Values estimated by a neural network for possibly hypothetical materials:

ML-r2SCAN+rVV10 with HSE06 band edges predicts that Fm-3m ScSe(100) on R-3m RbTmS2(0001) (remark: this method failed a lab check; 4f levels left out) has a barrier height Φ_Bp of 0.1 eV.